Estimates from a network trained on simulations for known or invented materials

We ran an ML model of a dielectric-dependent hybrid+SOC on KNbO3/Ba0.5Pb0.5Zr0.5Ge0.5O3 on BaTi0.5Ge0.5O3(001) (remark: this method failed a lab check) and found that its valence band step from Ba<sub>0.5</sub>Pb<sub>0.5</sub>Zr<sub>0.5</sub>Ge<sub>0.5</sub>O<sub>3</sub> to KNbO<sub>3</sub> is -0.55 eV.
We ran ML-r²SCAN on a neutral O vacancy in Y2Cu2O5 in Pnma (O-rich) and found that its ΔE<sub>f</sub> is 2.97 eV.
When trigonal Sr<sub>8</sub>Ti<sub>3</sub>Nb<sub>4</sub>O<sub>24</sub> in P-3m1 is calculated with ML-r²SCAN, the B<sub>0</sub> is 164 GPa.
We ran ML-r2SCAN+D3 on a-Ge<sub>0.11</sub>Sb<sub>0.31</sub>Se<sub>0.58</sub> (remark: a learned potential made the glass) and found that its formation energy is -0.17 eV atom⁻¹.
We ran ML-r²SCAN on hexagonal Mn<sub>7</sub>V<sub>2</sub>Ga<sub>2</sub>FeTe<sub>4</sub> in P-6m2 and found that its modulus of rigidity (G) is 27.4 GPa.
When cubic ErAuIn in F-43m is calculated with ML-r²SCAN, the modulus of rigidity (G) is 30.4 GPa.
We ran ML-r2SCAN+rVV10 with HSE06 band edges on monoclinic ZnV<sub>2</sub>O<sub>6</sub>(001) deposited on rhombohedral RbHoSe<sub>2</sub>(0001) (remark: 4f levels left out) and found that its valence band step from RbHoSe<sub>2</sub> to ZnV<sub>2</sub>O<sub>6</sub> is -3.13 eV.
We ran ML-r2SCAN with HSE06 band edges on substitutional ytterbium on the magnesium site in orthorhombic MgSiN<sub>2</sub> in Pna2<sub>1</sub> (growth conditions giving the lowest defect formation energy) (remark: further charges may be stable) and found that its ΔH<sub>f</sub> (E<sub>F</sub> = E<sub>VBM</sub> + E<sub>g</sub>/2) is 1.20 eV.